Surrogate-model predictions for known or invented materials (not simulated directly)

[ML-r2SCAN] ScCu3Si2 (Immm, No. 71): ωp = 3.77 eV